Estimated by a model fitted to DFT

Pm-3m SmRh(110) on Fm-3m Pt(111) / ML-predicted r²SCAN+rVV10 / W_sep 3.93 J m⁻²